Output of a DFT surrogate for known or invented materials.

We ran ML-r2SCAN+rVV10 on non-crystalline NbBNH (atomic ratio Nb:B:N:H = 24:59:8:9, mass density 2.393 g cm⁻³) (remark: a learned potential made the glass) and found that its formation energy is -0.23 eV/atom.